Compound; Functional; Remark; Estimated Tauc gap energy E_T [eV]
amorphous Zr60Y25Ge15 oxide; ML-r2SCAN with HSE06's shift; "a learned potential made the glass; this method failed a lab check"; 5.21
germanium-arsenic-antimony-sulfur glass (3 at.% Ge, 6 at.% As, 15 at.% Sb and 76 at.% S); ML-r2SCAN with HSE06's shift; "a learned potential made the glass; this method failed a lab check"; 1.96